| crystal | space group | theory | maximum longitudinal piezoelectric voltage coefficient [mV m/N] |
|---|---|---|---|
| Ga₄B₆O₁₅ | R3 | ML-DFT-r2SCAN | 31 |